Estimated by a model fitted to DFT

Crystal, System, Functional, Result
Si-I, silver in place of one silicon atom paired with phosphorus in place of one silicon atom, ML-predicted HSE06, charge-neutral pair binding energy 1.51 eV
zinc-blende GaSb, complex of the Se-on-Sb substitution and Ba substituting for Ga at nearest-neighbour separation, surrogate HSE06, "complex binding energy, Ba_Ga(-1) + Se_Sb(+1) → Ba_Ga–Se_Sb(0) 0.88 eV"
alpha-Al2O3, As on O's site next to a vacancy of O, ML-HSE06, pair binding energy at total charge +2 1.53 eV
germanium, antimony in place of one germanium atom next to a Ge_i interstitial, ML-predicted HSE06, association energy for Sb_Ge(+1) + Ge_i(+2) → Sb_Ge–Ge_i(+3) -0.49 eV